Estimates, from a fitted model

Columns: ML-estimated Young's modulus [GPa]; ML-estimated volume per atom [Å³]; ML-estimated energy of formation [eV atom⁻¹]
Hf5Si4: 240 17.46 -0.89
cubic V$_{0.26}$Ta$_{0.74}$ [Im$\bar{3}$m]: 160 17.08 -0.02
Ti2.55Nb0.45Al1.1C1.8: 290 13.05 -0.81
Ga4Sn [R-3m]: 53 20.9 -0.03
Cr$_4$Nb$_2$Sr$_2$Sb$_4$O$_{23}$: 190 12.18 -2.34
Ti2AlO: 220 13.02 -1.62
Ag$_2$Si$_2$O$_5$: 66 13.46 -2.12
Hf$_{0.21}$Nb$_{0.79}$B$_2$: 541 9.10 -0.79